Neural-network predictions for possibly hypothetical materials (not simulated directly).

Crystal  Space group  Theory  Re εr at 633 nm wavelength
Pd6CuSn2  P4_2/mnm, tetragonal  ML-DFT-r2SCAN  -7.6
SrNi4AuAl2  R-3m  ML-DFT-r2SCAN  -6.5
BaIr5P2  Immm, orthorhombic  ML-DFT-r2SCAN  3.0
Cu4Zn5Ga  C2/m, monoclinic  ML-DFT-r2SCAN  -19.1
V2Fe8Pd  C2/m, monoclinic  ML-DFT-r2SCAN  -0.6
dicobalt silicide  P-62m, hexagonal  ML-DFT-r2SCAN  -0.3
La3Ti6Ga3Ag6Pd5  Cmmm, orthorhombic  ML-DFT-r2SCAN  -3.8
GaHf2ZnN  P4/mmm, tetragonal  ML-DFT-r2SCAN  8.3
Rh2VMn  I4/mmm, tetragonal  ML-DFT-r2SCAN  2.8
Ca2NiPdGe4  Amm2, orthorhombic  ML-DFT-r2SCAN  0.8
AuAgCuGaIn  P4/nmm  ML-DFT-r2SCAN  -21.3
CeAu4Si2  Cmmm, orthorhombic  ML-DFT-r2SCAN  -2.7
Pd4Cu2Co3  P-3m1, trigonal  ML-DFT-r2SCAN  -12.3
Ru2ZnBi  Cmcm, orthorhombic  ML-DFT-r2SCAN  3.2
SrY3In2Ga8Pd6  Pmmm  ML-DFT-r2SCAN  -4.6
ScTiInN  P-3m1, trigonal  ML-DFT-r2SCAN  2.3
UIrGa5  P-3, trigonal  ML-DFT-r2SCAN  2.4
Sc3AuN  C2/c, monoclinic  ML-DFT-r2SCAN  4.4
Ag6TiIn5  Pmc2_1, orthorhombic  ML-DFT-r2SCAN  -15.4
Dy3Mg2Al2Ga4Pd  P2_1/m, monoclinic  ML-DFT-r2SCAN  -0.8
HfV3NiPd9Rh6  P-3m1, trigonal  ML-DFT-r2SCAN  -12.5
Ba2PdSn  R3m, rhombohedral  ML-r²SCAN+rVV10  -4.4
Mg2Rh2Sb5  P-1, triclinic  ML-DFT-r2SCAN  3.5
Pd6CuGe2  P4_2/mnm, tetragonal  ML-DFT-r2SCAN  -7.0
YCu6In6  Immm, orthorhombic  ML-DFT-r2SCAN  -2.4
LaNiSb  P2_1/c, monoclinic  ML-DFT-r2SCAN  4.3
Ti2Ga2Cu2Ni9Rh9  P4/nmm, tetragonal  ML-DFT-r2SCAN  -6.8
La4C2TeSe  P-6m2, hexagonal  ML-DFT-r2SCAN  8.0
Ra6Fe2AgNF2  P-6m2, hexagonal  ML-DFT-r2SCAN  1.6
BaNiGa  Pnma, orthorhombic  ML-DFT-r2SCAN  -1.5
Ca2TiPt3Ge4  P-4m2  ML-DFT-r2SCAN  -2.9
Er2Ni3B6  Cmmm, orthorhombic  ML-DFT-r2SCAN  -4.7